Predictions of a model fitted to DFT for possibly hypothetical materials

C4H17MnN3O10Se in Pm | ML-r2SCAN+U+rVV10 shifted to the HSE06 gap | refractive index in the long-wavelength limit 1.6
BrCeO4P in C2/m, no. 12 | ML-r2SCAN shifted to the HSE06 gap | refractive index in the long-wavelength limit 2.2
CaCl4Li in C2/c, no. 15 | ML-r2SCAN+rVV10 shifted to the HSE06 gap | refractive index in the long-wavelength limit 1.8
C26H24Sc6O8 in P-1 | ML-r2SCAN+rVV10 shifted to the HSE06 gap | refractive index in the long-wavelength limit 1.9
C28H24Co2P6O12 in P-1, no. 2 | ML-r2SCAN+rVV10 shifted to the HSE06 gap | refractive index in the long-wavelength limit 1.8
Ag2GeO5Ti in P4/nmm, no. 129 | ML-r2SCAN shifted to the HSE06 gap | refractive index in the long-wavelength limit 2.0
BeNa2O4Ti in I-4, no. 82 | ML-r2SCAN shifted to the HSE06 gap | refractive index in the long-wavelength limit 1.7
Bi15GaO64V16 in I-4m2, no. 119 | ML-r2SCAN shifted to the HSE06 gap+SOC | refractive index in the long-wavelength limit 2.3
Fe2N4O13 in C2, no. 5 | ML-r2SCAN+U shifted to the HSE06 gap | refractive index in the long-wavelength limit 1.8
CsHSbSc in P3m1, no. 156 | ML-r2SCAN+rVV10 shifted to the HSE06 gap | refractive index in the long-wavelength limit 2.7
C6H4MoN6O8Zn2 in I-42m, no. 121 | ML-r2SCAN+rVV10 shifted to the HSE06 gap | refractive index in the long-wavelength limit 1.7
arsenic oxychloride in P21/c, no. 14 | ML-r2SCAN shifted to the HSE06 gap | refractive index in the long-wavelength limit 2.0
Cl4H12N2Pb12Pt in Pm, no. 6 | ML-r2SCAN+rVV10 shifted to the HSE06 gap | refractive index in the long-wavelength limit 2.7
Au3S3Y in P63/mmc, no. 194 | ML-r2SCAN+rVV10 shifted to the HSE06 gap | refractive index in the long-wavelength limit 2.8
CaGaLuO4 in Cmcm, no. 63 | ML-r2SCAN shifted to the HSE06 gap | refractive index in the long-wavelength limit 1.8
La5O4(TeO3)2Br3 in C2/m | ML-r2SCAN shifted to the HSE06 gap | refractive index in the long-wavelength limit 2.0
AsH4In3O8S3Si5 in C2, no. 5 | ML-r2SCAN+rVV10 shifted to the HSE06 gap | refractive index in the long-wavelength limit 1.9
Mo2NaNbO12RbTa in P-1, no. 2 | ML-r2SCAN shifted to the HSE06 gap+SOC | refractive index in the long-wavelength limit 2.0
Cu6Fe2SnS8 in P-4m2 | ML-r2SCAN shifted to the HSE06 gap | refractive index in the long-wavelength limit 3.4
C6H15Cl3N3P3 in P-1 | ML-r2SCAN+rVV10 shifted to the HSE06 gap | refractive index in the long-wavelength limit 1.8
Rb2PFCl6 in P2/m | ML-r2SCAN+rVV10 shifted to the HSE06 gap | refractive index in the long-wavelength limit 1.7
SrCa3Hf4O12 in Pm | ML-r2SCAN shifted to the HSE06 gap | refractive index in the long-wavelength limit 2.0
LaNdRb2Se4 in P2/m, no. 10 | ML-r2SCAN+rVV10 shifted to the HSE06 gap | refractive index in the long-wavelength limit 2.3
Co3Fe4O12Tb in Im-3, no. 204 | ML-r2SCAN+U shifted to the HSE06 gap | refractive index in the long-wavelength limit 2.5